Properties predicted by machine learning for possibly hypothetical materials

When ZrB12(100) (Fm-3m)/Y3Ge4(001) (Cmcm) is calculated with ML-r²SCAN+rVV10 (remark: this method failed a lab check), the work of separation is 2.62 J/m².
When glassy Al2O3-Ta2O5 (molar ratio 79:21) is calculated with ML-r2SCAN (remark: a learned potential made the glass), the static dielectric constant is 10.6.
When Zr3PN in No. 63 is calculated with ML-r2SCAN, the predicted band gap is 0.00 eV.
When glassy Si0.82La0.18O1.44N0.32 is calculated with ML-r2SCAN (remark: a learned potential made the glass), the formation energy is -2.67 eV/atom.
When the RbCaF3(110) (Pm-3m)/NaBr(100) (Fm-3m) interface is calculated with ML-r²SCAN+rVV10 with HSE06 band edges, the valence offset (film less substrate) is -2.83 eV.
We ran ML-r²SCAN+rVV10 on Fm-3m HoN(100) on I-42d AgGaS2(101) (remark: this method failed a lab check) and found that its work of separation is 0.95 J/m².
We ran ML-PBE0 on TiO(NO3)2 in I212121 and found that its formation energy is -1.03 eV per atom.
We ran ML-r²SCAN+rVV10 on K3Na2TlBr6 in No. 12 and found that its hole mass is 2.72 m_e.
We ran ML-r²SCAN+U on the (110) Ba2Fe6O11 surface in No. 58 and found that its ionization energy is 4.60 eV.
When a neutral missing Rh atom (V_Rh) in Ru3Rh in No. 194 (μ_Rh at the Rh-rich limit) is calculated with ML-r2SCAN, the formation energy is 2.62 eV.
We ran ML-HSE06 on CoNi2S4 in No. 74 and found that its predicted band gap is 0.00 eV.
When Ni on the Cd site (Ni_Cd) in CdZn7Se8 in No. 216 is calculated with ML-r²SCAN with HSE06 band edges (remark: further charges may be stable), the transition level above valence band (0/-1) is 1.83 eV.